# Values estimated by a neural network (not simulated directly)

[ML-r²SCAN+rVV10] amorphous Si74Al26 oxynitride with 40% N (remark: a learned potential made the glass): formation energy = -2.17 eV per atom
[ML-DFT-r2SCAN] non-crystalline W–Hf–N (60 at.% W, 8 at.% Hf and 32 at.% N) (remark: a learned potential made the glass): formation energy = -0.08 eV per atom
[ML-r²SCAN+rVV10] amorphous Se58W19Zn15Sn8 oxide (remark: a learned potential made the glass): formation energy = -1.51 eV per atom
[ML-r²SCAN+rVV10] non-crystalline Si₀.₄₂Al₀.₃₃Mg₀.₂₅Ox (remark: a learned potential made the glass): formation energy = -3.05 eV per atom
[ML-DFT-r2SCAN] amorphous Fe71B23Cr6 (remark: a learned potential made the glass): formation energy = 0.05 eV per atom
[ML-DFT-r2SCAN] a-Fe–Mo (52 at.% Fe and 48 at.% Mo) (remark: a learned potential made the glass): formation energy = 0.30 eV per atom
[ML-r²SCAN+rVV10] non-crystalline Hf₀.₄₂Ti₀.₃₂La₀.₁₄Zr₀.₁₂Ox (remark: a learned potential made the glass): formation energy = -3.62 eV per atom
[ML-DFT-r2SCAN] non-crystalline Ta–Co–Fe–P (23 at.% Ta, 22 at.% Co, 12 at.% Fe and 43 at.% P) (remark: a learned potential made the glass): formation energy = -0.41 eV per atom
[ML-DFT-r2SCAN] a-Co–Lu–P (78 at.% Co, 8 at.% Lu and 14 at.% P) (remark: a learned potential made the glass): formation energy = -0.16 eV per atom
[ML-r²SCAN+rVV10] amorphous Co96F4 at 2.724 g/cm³ (remark: a learned potential made the glass): formation energy = 0.23 eV per atom
[ML-r²SCAN+rVV10] non-crystalline Si–Se–S (51 at.% Si, 25 at.% Se and 24 at.% S) (remark: a learned potential made the glass): formation energy = -0.30 eV per atom
[ML-r²SCAN+rVV10] amorphous Ge20In5Se56Te19 (remark: a learned potential made the glass): formation energy = -0.15 eV per atom